Properties predicted by machine learning for materials that may not exist (not simulated directly):

We ran ML-r²SCAN+rVV10 on CoAl(110) bonded to MnP-structured IrSi(010) (remark: this method failed a lab check) and found that its W_sep is 3.89 J/m².
We ran ML-r²SCAN+rVV10 on Ag(111) bonded to Ti-terminated aluminium diboride-structured TiB₂(0001) (remark: this method failed a lab check) and found that its W_sep is 3.38 J/m².
When Tl(0001) bonded to rock salt-structured HfC(001) is calculated with ML-r²SCAN+rVV10 (remark: this method failed a lab check), the W_sep is 1.13 J/m².
We ran ML-r²SCAN+rVV10 on Pt(001) bonded to molybdenum disilicide-structured WSi₂(110) (remark: this method failed a lab check) and found that its W_sep is 5.00 J/m².